Surrogate-model predictions for known or invented materials (not calculations).

With ML-r²SCAN+rVV10 with HSE06 band edges, we obtain for a hexagonal aluminum nitride (10-10)/hexagonal boron nitride (0001) heterostructure a valence band offset (AlN relative to BN) of 0.0 eV.

Calculations on Pbca HfO2(010) on R-3m NaInSe2(10-11) with ML-r²SCAN+rVV10 with HSE06 band edges yield a valence band offset (HfO2 relative to NaInSe2) of -2.3 eV.

With ML-r²SCAN+rVV10 with HSE06 band edges, we obtain for an orthorhombic ScAlN2(010) [wurtzite (10-10)]/orthorhombic indium monosulfide (010) heterostructure a valence band offset (ScAlN2 relative to InS) of -1.0 eV.

With ML-r²SCAN+rVV10 with HSE06 band edges, we obtain for a cubic lead telluride (100)/cubic copper tantalum sulfide (110) heterostructure a valence band offset (PbTe relative to Cu3TaS4) of 0.6 eV.